Estimated by a model fitted to DFT

Indium on the zinc site next to a N_i interstitial in sphalerite ZnSe was studied in ML-predicted HSE06, where its fixed-charge binding energy for In_Zn(+1) + N_i(0) → In_Zn–N_i(+1) equals 0.17 eV. Within ML-HSE06, Ca on the Hf site paired with a P atom occupying a Hf site in monoclinic HfO2 is found to have a binding energy associated with Ca_Hf(0) + P_Hf(+1) → Ca_Hf–P_Hf(+1) of 1.07 eV. The Mo_Ca-Cl_i pair in CaF2 (Fm-3m) was studied in ML-predicted HSE06, where its binding energy of the +2 complex equals 0.39 eV. Within ML-predicted HSE06, the S_O-V_Sr pair in tetragonal SrTiO3 (I4/mcm) is found to have an energy released by the reaction S_O(+6) + v_Sr(0) → S_O–v_Sr(+6) of 2.6 eV. The Si_O-H_i pair in theta-Al2O3 was studied in estimated HSE06, where its binding energy (attraction positive) for Si_O(+2) + H_i(+1) → Si_O–H_i(+3) equals 0.23 eV. A complex of a Be_Si substitution and Y in place of one Si atom in alpha-quartz SiO2 (P3221) was studied in ML-HSE06, where its pair binding energy at total charge -3 equals -1.65 eV. One In atom in place of a host Ti atom with a vacancy left by a missing Ti atom as its nearest neighbour in anatase TiO2 was studied in surrogate HSE06, where its charge-neutral pair binding energy equals 0.55 eV. Within ML-estimated HSE06, a B_Si substitution paired with a Be atom occupying a Si site in β-Si3N4 is found to have a binding energy (positive if they attract) (B_Si(0) + Be_Si(-1) → B_Si–Be_Si(-1)) of 0.79 eV. C replacing a Te atom beside B at a Cd site in zinc-blende CdTe (F-43m) was studied in ML-estimated HSE06, where its fixed-charge binding energy for B_Cd(+1) + C_Te(0) → B_Cd–C_Te(+1) equals 0.07 eV. Within ML-HSE06, As on Si's site next to Pd on C's site in 3C-SiC is found to have a binding energy (positive if they attract) (As_Si(+1) + Pd_C(+1) → As_Si–Pd_C(+2)) of -0.08 eV. Within surrogate HSE06, a single Te atom replacing P immediately neighbouring the C-on-Ga substitution in zinc-blende GaP (F-43m) is found to have a complex binding energy, C_Ga(+1) + Te_P(+1) → C_Ga–Te_P(+2) of -0.04 eV. A nearest-neighbor pair of interstitial Mn and In on the Ga site in β-Ga2O3 was studied in ML-estimated HSE06, where its energy lowering upon pairing, In_Ga(0) + Mn_i(0) → In_Ga–Mn_i(0) equals 0.06 eV.